ML estimates for possibly hypothetical materials.

1. amorphous Al0.9Ga0.1O1.5 on InP: ML-r2SCAN with hybrid band edges (remark: a learned potential made the glass; this method failed a lab check) ΔEc (insulator relative to the semiconductor) 2.50 eV
2. LaTaO₄(111̄) surface (#13), from the bulk band edges: ML-r2SCAN ionization potential 7.08 eV
3. Pnma cesium lead bromide (010) grown on P4̄3m copper niobium sulfide (100), lattice match 2: ML-r2SCAN+rVV10 with HSE06 band edges valence band offset of the film with respect to the substrate 0.37 eV
4. P42/mnm V8N(110) on P63/mmc CaIn2P2(0001): ML-r2SCAN+rVV10 with HSE06 band edges (remark: this method failed a lab check) electron barrier height 1.01 eV
5. non-crystalline 63SnO₂·22ZrO₂·15WO₃: ML-r2SCAN+rVV10 (remark: a learned potential made the glass) mass density 6.33 g/cm3
6. Th6PtC4 (Cmcm), (041) surface: ML-r2SCAN ΔE_H* (r2SCAN) -1.03 eV
7. Hf₃N(101̄0) surface (#162): ML-r2SCAN surface formation energy 2.28 J/m2
8. La3ScS6 (P21/m): ML-r2SCAN and r2SCAN+rVV10 total (electronic + ionic) dielectric constant 17.5
9. Pm3̄n Mo₃Ga(110)/P6₃/mcm Hf₅Al₃N(101̄0) stack: ML-r2SCAN+rVV10 (remark: this method failed a lab check) ideal work of separation 4.38 J/m2
10. Ra₄CuAsS₃ (#194): ML-r2SCAN shear modulus 24.2 GPa
11. β-Al0.5In0.25Ga1.25O3/β-In0.5Ga1.5O3 on β-Al0.75In0.5Ga0.75O3(−201): an ML model of a dielectric-dependent hybrid + spin-orbit coupling (remark: this method failed a lab check) conduction band offset of the second layer with respect to the first layer -0.35 eV
12. BaSrCaH4I2 (I4mm), (110) surface: ML-r2SCAN surface formation energy 0.34 J/m2